Estimates, from a fitted model

compound | ML-estimated energy gap [electron volts]
NdOSi [P4/nmm] 0.81
BaH6IrK 3.14
BiCrSe3 0.38
Br0.92Cl0.08 2.07
Na1.8K0.2MgGaF7 9.08
RbSe 1.89
Ba3Sr2Sb4O15 3.78
Zn2As0.5P1.5O7 5.16
Lu0.8Tb0.2VO4 3.64
BaH3O5V 3.40
Ag2F2HfO6S2 3.58
Na0.5K0.5N3 5.12
Zn0.98Mg0.02Te 2.31
Mg2Si0.7Ge0.3 0.75
Rb0.6Na0.4ICl2 2.47
Al3H12Yb 2.69
TiCo0.83Ni0.17O3 [R-3] 2.19
BaCr0.3V0.7S3 0.85
CdNa2Se6Ti2 1.18
BaAg2Si0.08Ge0.92S4 2.09
C17I0.65H12.35 2.38
Cd6In4Se9Te3 1.54
Rb0.6Cs1.4TeBr6 2.18
Si0.1Ge0.9I4 2.22